A fitted model's guesses.

With ML-r2SCAN, we obtain for crystalline ZrAlC<sub>2</sub>/a-Al<sub>2</sub>O<sub>3</sub>, interfacial oxygen 2 nm⁻² (remark: a learned potential made the glass) an unrelaxed W<sub>sep</sub> of 2.90 J m-2.
Calculations on orthorhombic CrIr<sub>7</sub>N<sub>16</sub> (space group Fmm2, no. 42) with ML-PBEsol yield a resistivity ρ at 300 K of 30.1 μΩ·cm.